Surrogate-model predictions

| Crystal | Theory | Remark | Ideal work of separation (W_sep) [J/m²] |
|---|---|---|---|
| cubic Ta₃Al₂C(110) on top of face-centered cubic Pt(110) | ML-r2SCAN+rVV10 | - | 6.2 |
| tetragonal InBi(001) on top of tetragonal BaO₂(001) | ML-r2SCAN+rVV10 | this method failed a lab check: work of separation | 0.4 |
| hexagonal Zn(0001) on top of cubic MgPd(111) | ML-r2SCAN+rVV10 | - | 2.6 |
| SiC(110) (F-43m) on top of γ-Sr₂GeSe₄(010) | ML-r2SCAN+rVV10 | - | 1.1 |